Approximate values from a learned model for materials that may not exist (not simulated directly)

crystalline W3AlC4 on amorphous HfO2 with 2 O/nm² between them; ML-DFT-r2SCAN (remark: a learned potential made the glass); unrelaxed work of separation 3.10 J/m²
a-Se43Ge30Te21Ga6; ML-r2SCAN+D3 (remark: a learned potential made the glass); estimated gap without tail states 1.29 eV
PaTe3 in Fmm2; ML-r2SCAN+rVV10 (remark: without LO-TO splitting); highest zone-center phonon frequency 152 cm-1
Fe3CuH2O7 in P1; ML-r2SCAN+U; formation energy -1.33 eV/atom